Estimates, from a fitted model

Columns: ML-estimated atomic volume [Å³]; ML-estimated fusion temperature [K]; ML-estimated highest phonon frequency [cm⁻¹]; ML-estimated Debye temperature [K]; ML-estimated bulk modulus [gigapascals]
calcium sulfite: 13.44, 1172, 1032, 411, 57
Ca(BSe)2: 18.90, 1588, 1035, 332, 54
LaZn3AsO7: 13.16, 1622, 847, 374, 110
Ca2Bi2Te3O2: 25.9, 1251, 487, 188, 41
Fe2SeO5: 12.44, 1232, 886, 400, 90
LiSn2Cl: 25.8, 594, 278, 193, 32
H5SbC3Cl4Zr3: 17.41, 778, 2681, 230, 21
KSc2YO5: 13.51, 2193, 694, 535, 120
Sc5P6Pt4 (Immm, No. 71): 16.11, 1763, 410, 309, 150
NdPSe4: 27.1, 1188, 445, 203, 35
NdNiPO: 15.75, 1700, 480, 313, 120
Rb2Na13B7C2O13: 13.39, 1119, 1615, 413, 47
CaZn(SiSe3)2: 24.5, 1131, 503, 236, 40
MnAg2PbO4: 14.14, 1220, 627, 225, 90
CaZn2AlN3: 11.94, 1691, 739, 555, 140
LiAs4F13: 15.02, 404, 711, 230, 16
BaSe1.9V0.1O5: 16.69, 973, 896, 242, 32
Na2MnCrCl7: 23.6, 768, 346, 227, 23
KHN4F2O2: 13.38, 371, 2549, 234, 14
K5Pr3Be3Co2F24: 13.95, 1040, 719, 352, 50
CsAg0.7Na1.3BO3: 16.04, 981, 1225, 246, 42
Fe2.925Ca0.081Mg0.069Al1.9Si3O11.64S0.36: 9.96, 1680, 1014, 698, 170
In4Pb7Se13: 27.5, 1083, 109, 170, 48
PrRu4Fe12 (Im-3, No. 204): 13.66, 1564, 323, 371, 160
RbNbMo2O9: 16.50, 1219, 1012, 275, 32
Na2Li2GeO4: 11.59, 1285, 794, 511, 63
TeMo3S7I6: 30.6, 689, 502, 145, 15